Machine-learning estimates (not simulated directly).

Task: estimate the ML-HSE06 result for K2CuNbS4 [Fddd].
Answer: Δn 0.371

Q: What does ML-r2SCAN give for AmGaTi2S6 [P21/m]?
A: The density of states at the Fermi level with spin-orbit coupling is 0.336 per eV per atom.

Q: What does ML-r2SCAN give for CaPd4ZnAu2 [R-3m, rhombohedral]?
A: The reflectivity at 650 nm is 57.1 %.

Q: What does ML-r2SCAN give for Ca2Cu6SnP3Pd [P-6m2]?
A: The bare intraband plasma frequency ħω_p is 4.10 eV.